Surrogate-model predictions

surrogate r2SCAN+rVV10 predicts that a TiNiSn(110) (F-43m)/SrWO4(001) (I41/a) junction has a work of interfacial separation of 0.86 J/m^2.